Within ML-r2SCAN+rVV10 with HSE06 band edges, FeP2 (010) deposited on PtS (112) is found to have a valence-band offset (FeP2 minus PtS) of -0.6 eV. the junction between AlxGa1−xAs (x = 0.125) and GaAs, coherently strained to (001)-oriented GaP0.5625Sb0.4375 was studied in ML-HSE06 with spin–orbit coupling (remark: this method failed a lab check), where its conduction-band offset (GaAs minus Al0.125Ga0.875As) equals -0.1 eV. Within ML-r²SCAN, ScVCo2(221) surface in P4/mmm is found to have a workfunction of 3.6 eV. Within ML-r2SCANh, Sr3Mg2Zn4Te9 in Cc is found to have a static εr of 13.